Estimates from a network trained on simulations for materials that may not exist (not calculations):

## thallium indium bromide Tl2In3Br5 (C2/m, no. 12)
ML-r²SCAN+rVV10 shifted to the HSE06 gap results
threshold energy for direct absorption of 10 per micrometer: 2.90 eV

## Ag3BiSb2Se6 (Cc, no. 9)
ML-r²SCAN shifted to the HSE06 gap results
threshold energy for direct absorption of 10 per micrometer: 1.68 eV